F-43m ZnSe(100) on P63/mmc GaS(0001) by ML-r²SCAN+rVV10 with HSE06 band edges → ΔE<sub>v</sub> (film relative to the substrate) 1.09 eV